1. UTcN2 (Pnma): ML-r2SCAN, quasi-harmonic to first order r²SCAN orientation-averaged coefficient of linear thermal expansion at 300 K 6.6 ppm/K
2. C22H20CaN6O10 (P-1): ML-r2SCAN+rVV10 effective mass of electrons 10.6 m₀
3. Im-3m Ta(110) on P-3m1 BaMg2P2(10-11), fit 3: ML-r2SCAN+rVV10 with HSE06 band edges (remark: this method failed a lab check) φ_Bn -0.03 eV
4. CTi (Fm-3m, no. 225), (100) slab: ML-PBEsol work function Φ 4.70 eV
5. SnO2(110) [P42/mnm] with a BeO(10-10) [P63mc] overlayer: ML-r2SCAN+rVV10 (remark: this method failed a lab check) interface separation energy 0.96 J/m²
6. IrLa4Te3 (Cmmm, no. 65), (201) slab: ML-r2SCAN+rVV10 work function Φ 3.17 eV
7. BaNb2O8Ti (P-3m1, no. 164), (0001) slab, from the bulk band edges: ML-r2SCAN ionization potential (IP) 5.67 eV
8. Ge7In17Sn11Te65 glass: ML-r2SCAN (remark: a learned potential made the glass) static dielectric constant ε_0 31.9
9. Hf7NbP8TiZr7 (Pnma, no. 62), P_Hf–Hf_P double antisite, charge: 0: ML-r2SCAN close anti-site pair energy 3.42 eV
10. NiV2O6 (P-1): ML-r2SCAN+U predicted energy gap 2.22 eV
11. Ge45Sb11Se31Si13 glass: ML-r2SCAN+rVV10 (remark: a learned potential made the glass) E_form -0.03 eV per atom
12. Mo2N3Sc (C2/m, no. 12), (20-1) slab: ML-r2SCAN surface energy γ 1.43 J/m²
13. Ag2As3LaO12Zn2 (I41/acd, no. 142): ML-r2SCAN E_form -1.61 eV per atom
14. Ba3F40Ru2SrZr6 (P1, no. 1): ML-r2SCAN E_form -3.66 eV per atom
15. B0.36Al0.34Ti0.3O1.65 glass: ML-r2SCAN+rVV10 (remark: a learned potential made the glass) Young's modulus (Y) 96 GPa
16. LaScO3/BiSc0.5Lu0.5O3 heterojunction, coherently strained to (001)-oriented KSbO3: an ML model of a dielectric-dependent hybrid with spin–orbit coupling (remark: this method failed a lab check) E_c(BiSc0.5Lu0.5O3) - E_c(LaScO3) -1.66 eV
17. NbPt/amorphous SiO2: ML-r2SCAN (remark: a learned potential made the glass; this method failed a lab check) effective work function of the metal on the dielectric 4.32 eV
18. C6H6O4 (P21/m): ML-HSE06 predicted energy gap 4.81 eV
19. NiIn2S4 (P4122), at 300 K: ML-r2SCAN isotopically pure lattice thermal conductivity 6.7 W/(m K)
20. K0.5Na0.5Ta0.75Nb0.25O3/YSc0.5Lu0.5O3 heterojunction, coherently strained to (001)-oriented SrTiO3: an ML model of a dielectric-dependent hybrid with spin–orbit coupling (remark: this method failed a lab check) E_c(YSc0.5Lu0.5O3) - E_c(K0.5Na0.5Ta0.75Nb0.25O3) 3.48 eV
21. Hf dissolved in Co at 550 K: ML-r2SCAN free energy of solute segregation to grain boundaries -0.77 eV
22. InP0.5625Sb0.4375/In0.5625Al0.4375As heterojunction, coherently strained to (001)-oriented InAs: ML-HSE06 with spin–orbit coupling (remark: this method failed a lab check) E_v(InP0.5625Sb0.4375) - E_v(In0.5625Al0.4375As) 0.35 eV
23. Ga2GeMgN4 (Pmn21, no. 31), (100) slab: ML-r2SCAN surface energy γ 1.91 J/m²
24. Tl(0001) on NbN(110) (rock salt structure): ML-r2SCAN+rVV10 (remark: this method failed a lab check) work of interfacial separation per unit area 1.60 J/m²
25. KO8S2Tm (P21/m, no. 11): ML-r2SCAN ε_inf 2.55
26. Y0.53Hf0.31Ti0.16O1.735 glass: ML-r2SCAN+rVV10 (remark: a learned potential made the glass) Young's modulus (Y) 126 GPa
27. amorphous BScO3/GaN stack: ML-r2SCAN with hybrid band edges (remark: a learned potential made the glass; this method failed a lab check) E_c(BScO3) - E_c(GaN) 2.92 eV
28. Ni2Si (Fm-3m, no. 225), neutral Ni vacancy (V_Ni), Ni-rich: ML-r2SCAN formation enthalpy 1.13 eV
29. Ge8N12ScY3 (I-4m2, no. 119), (118) slab, from the bulk band edges: ML-r2SCAN ionization potential (IP) 4.56 eV
30. Ni4P4Ta5 (I4/m, no. 87), (100) slab: ML-r2SCAN work function Φ 4.40 eV
31. CaGaInSr (Pmmm, no. 47): ML-r2SCAN E_form -0.46 eV per atom
32. 1L GaSe/ZrSiTe interface: ML-r2SCAN+rVV10 with HSE06 band edges (remark: this method failed a lab check) φ_Bn 1.56 eV